Task: estimate the ML-r2SCAN+rVV10 result for orthorhombic CSF2 [Pnna].
Answer: dE_g/dP -105 meV/GPa

Task: estimate the ML-r2SCAN meta-GGA result for tetragonal ZnMgS2 [P-4m2].
Answer: dE_g/dP 69 meV/GPa

Q: What does ML-r2SCAN+U give for monoclinic Cu3SrO6 [C2]?
A: The dE_g/dP is -15 meV/GPa.

Q: What does ML-r2SCAN+U give for VNdO3 [P21/m] (remark: 4f levels left out)?
A: The dE_g/dP is -10 meV/GPa.

Q: What does ML-r2SCAN meta-GGA give for cubic Mg4C6O12S [I-43m]?
A: The dE_g/dP is 13 meV/GPa.

Task: estimate the ML-r2SCAN+rVV10 result for Rb2SI6 [P4/mnc].
Answer: dE_g/dP -105 meV/GPa

Task: estimate the ML-r2SCAN+rVV10 result for monoclinic Cs3GeSe3 [C2/c].
Answer: dE_g/dP 51 meV/GPa

Q: What does ML-r2SCAN meta-GGA give for Sr2GdSbO6 [I4/m]?
A: The dE_g/dP is 57 meV/GPa.

Q: What does ML-r2SCAN meta-GGA give for Al5Ga3B2S15 [Pnnm]?
A: The dE_g/dP is -9 meV/GPa.

Task: estimate the ML-r2SCAN+U result for cubic Ba2SiWO6 [Fm-3m].
Answer: dE_g/dP -9 meV/GPa

Task: estimate the ML-r2SCAN+rVV10 result for monoclinic C12H10Cl2O [Pc].
Answer: dE_g/dP -116 meV/GPa

Task: estimate the ML-r2SCAN meta-GGA result for La3Sc3B2Se12 [P1].
Answer: dE_g/dP -31 meV/GPa